Estimates, from a fitted model

# ML-estimated dielectric constant; ML-estimated melting point [K]; ML-estimated highest phonon frequency [cm⁻¹]; ML-estimated polycrystalline Young's modulus [GPa]
tungsten erbium oxide WEr2O6, 17.4 2300 857 193
neodymium manganese zinc oxide Nd2MnZnO6, 21.8 1900 653 175
ordered Hf0.75Ti0.25O2, 26.1 2300 802 246
thulium bismuth oxide TmBiO3, 33.2 1700 617 118
Sc3Al5O12, 11.8 2200 866 296
strontium nickel iridium oxide Sr2NiIr2O7, 14.5 1700 689 137
YAlMoO6, 14.3 1700 910 157
iron mercury oxide FeHg3O6, 11.8 760 821 45.5